Surrogate-model predictions

compound & method & remark & interfacial work of separation [J/m²] \\
\hline
C2/c Pd5B2(100) on Pm-3n Nb3Pt(110) & ML-r2SCAN+rVV10 & - & 4.1 \\
Cmcm ZrSi2(010) on I41/amd YSi2(001) & ML-r2SCAN+rVV10 & - & 3 \\
Tm$_2$O$_2$S(0001) (P-3m1)/InGaO$_3$(10-12) (P6$_3$/mmc) & ML-r2SCAN+rVV10 & - & 1.3 \\
WB(112) (I4$_1$/amd)/TiC(100) (Fm-3m) & ML-r2SCAN+rVV10 & - & 3.6 \\
PtF$_4$(100) (Fdd2)/BaSb$_2$O$_6$(11-20) (P-31m) & ML-r2SCAN+rVV10 & - & 1.4 \\
Sc$_2$O$_2$S(0001) (P6$_3$/mmc)/Ca$_5$P$_3$O$_{12}$F(0001) (P6$_3$/m) & ML-r2SCAN+rVV10 & - & 0.7 \\
CaO(100) (Fm-3m)/CaGeN$_2$(001) (I-42d) & ML-r2SCAN+rVV10 & - & 1 \\
VB(010) (Cmcm)/Nb$_2$B$_3$(010) (Cmcm) & ML-r2SCAN+rVV10 & - & 5.9 \\
Hf$_2$N$_2$S(0001) (P-3m1)/ZnO(0001)A (P6$_3$mc) & ML-r2SCAN+rVV10 & - & 2.9 \\
Ru$_4$Si$_3$(001) (Pnma)/ZrN(100) (Fm-3m) & ML-r2SCAN+rVV10 & - & 2.9 \\
Im-3m W(110) on Pmmn TaNi3(010) & ML-r2SCAN+rVV10 & - & 5.3 \\
PdAs$_2$(111) (Pa-3)/Na$_2$Se(111) (Fm-3m) & ML-r2SCAN+rVV10 & this method failed a lab check: work of separation & 0.6 \\